Rough figures, taken from calculations and perturbed at random

approximate HSE06 gives Ga substituting for Sn directly beside N occupying one O site in tetragonal SnO a 0/-2 thermodynamic level (from VBM) of 0.22 eV.
approximate HSE06 gives La on Al's site next to Si on Al's site in α-Al2O3 a E(+2/+1) − E_VBM of -0.1 eV.
approximate HSE06 predicts that P on Si's site next to P on Si's site in zircon (ZrSiO4) has a transition level above valence band (0/-2) of 5.78 eV.
approximate HSE06 predicts that Al on Si's site next to N on O's site in hafnon, HfSiO4 (remark: Al_Si–N_O(+6) has rearranged away from the named sites; Al_Si–N_O(+6) may not be converged; Al_Si–N_O(+4) has rearranged away from the named sites) has an energy of the +6/+4 transition above the valence band top of 0.34 eV.
approximate HSE06 predicts that the nearest-neighbour pair of the P vacancy and Be occupying one In site in zinc-blende InP in F-43m has a thermodynamic +2/0 level above the valence band of 0.9 eV.
approximate HSE06 predicts that Si on Hf's site next to Ti on Hf's site in monoclinic HfO2 (remark: some electrons of Si_Hf–Ti_Hf(-3) may be the host's own; Si_Hf–Ti_Hf(-4) may not be converged) has a -3/-4 level, VBM-referenced of 5.68 eV.
approximate HSE06 gives magnesium substituting for hafnium next to silicon in place of one hafnium atom in HfZrO4 in Pc (an ordered alloy) (remark: the host may rearrange around Mg_Hf–Si_Hf(0)) a 0/-2 level, VBM-referenced of 1.64 eV.
approximate HSE06 predicts that substitutional C on the N site as a nearest neighbour of the N vacancy in wurtzite AlN has a transition level for +1/0 relative to the VBM of 1.5 eV.
approximate HSE06 predicts that the Mg_In-Si_In complex in bixbyite In2O3 (remark: the host may rearrange around Mg_In–Si_In(+2)) has a thermodynamic charge transition level (+2/+1) from the valence band of 0.72 eV.
approximate HSE06 gives the nearest-neighbour configuration of Ca on the La sublattice and one N atom in place of a host O atom in rhombohedral perovskite LaAlO3 a position of the -1/-2 level above the VBM of 2.59 eV.
approximate HSE06 gives Ga on Zr's site next to Sr on Zr's site in monoclinic ZrO2 in P21/c (remark: the host may rearrange around Ga_Zr–Sr_Zr(0); the host may rearrange around Ga_Zr–Sr_Zr(-1)) a ε(0/-1) above the valence band maximum of -0.05 eV.
approximate HSE06 gives substitutional Mg on the Si sublattice in α-quartz SiO2 a -1/-2 ionization level above the VBM of 3 eV.
approximate HSE06 gives the Si_C-N_i complex in 4H-SiC (remark: Si_C–N_i can rearrange into a lower defect) a +1/-1 level relative to the VBM of 2.35 eV.
approximate HSE06 gives the nearest-neighbour configuration of the N-on-Te substitution and the P_Te substitutional defect in zinc-blende ZnTe (remark: the host may rearrange around N_Te–P_Te(+2)) a ε(+2/-2) − E_V of 1.09 eV.
approximate HSE06 predicts that the Cd_Ga-P_N pair in wurtzite GaN (remark: Cd_Ga–P_N can rearrange into a lower defect) has a ε(0/-1) above the valence band maximum of 1.53 eV.